According to ML-DFT (r2SCAN), Cs4Zr3NpP2O8F14 [Pm] (remark: without LO-TO splitting) has a highest-frequency Γ mode without LO–TO splitting of 1136 cm-1. According to ML-r²SCAN+rVV10, BaCaAl2Po5 [No. 18] has a me* of 0.27 m0. At the ML-DFT (r2SCAN) level, Gd and K on each other's sites in KGd2CuS4 [No. 63] (charge: 0) shows an energy cost of swapping two nearby atoms of 1.8 eV. At the ML-DFT (r2SCAN) level, Ho3P2Te [No. 71] shows a room-temperature resistivity of 20 μΩ·cm. At the ML model of a dielectric-dependent hybrid with spin–orbit coupling level, a Ca0.5Pb0.5HfO3/LaScO3 heterostructure, strained to Ba0.5Ca0.5Hf0.5Ti0.5O3 (001) (remark: this method failed a lab check) shows a conduction-band offset (LaScO3 minus Ca0.5Pb0.5HfO3) of 0.8 eV. According to ML-r²SCAN+rVV10 with HSE06 band edges, the Be(0001)/Sc2O3(110) (bixbyite type) interface has a Schottky barrier height for electrons of 2.0 eV. At the ML-DFT (r2SCAN) level, SnTaO3 [No. 5] shows a room-temperature resistivity of 36 μΩ·cm. According to an ML model of the study of adsorption in HSE06+D4 (starting from r²SCAN's structures), the (001) face of Al2Se3 [No. 62] has a sulfur adsorption energy E_ads at the HSE06-D4 level of 0.6 eV. According to an ML model of a learned potential, Ga22Sb7Se35Te36 glass has a dens. of 5.1 g/cm³. At the ML-DFT (r2SCAN) level, barium fluorapatite (Ba5(PO4)3F) shows a high-frequency dielectric constant ε∞ of 2.8. At the ML-r²SCAN with HSE06 band edges level, PdCu3 on top of GaN(0001) (remark: this method failed a lab check) shows a Schottky barrier height for electrons of 1.3 eV. At the ML-hybrid DFT (HSE06) level, the (110) surface of RuSeO [P213] (from the bulk band edges) shows an IP of 5.9 eV. According to ML-DFT (r2SCAN), Pt5In3 [Cmmm] has a ΔEf of -0.5 eV per atom. At the ML-r²SCAN+rVV10 level, P2/c InNbO4(110) on Fm-3m YN(100) (remark: this method failed a lab check) shows an interface separation energy of 1.5 J/m². According to ML-DFT (r2SCAN), amorphous HfSiO4 covered by RhPt, interfacial oxygen 4.5 nm⁻² (remark: a learned potential made the glass; this method failed a lab check) has an effective gate work function φm,eff of 6.0 eV. At the ML-r²SCAN with HSE06's shift level, amorphous Ta45In38Si17 oxide (remark: a learned potential made the glass; this method failed a lab check) shows a predicted Tauc gap of 4.5 eV.